orthorhombic RuBiS [Pbca], (1 0 0) face, from the bulk band edges; ML-r2SCAN+rVV10; VBM depth below vacuum: 4.8 eV
BaAgScTe3 [Cmcm]; ML-r2SCAN+rVV10; mh*: 0.4 mₑ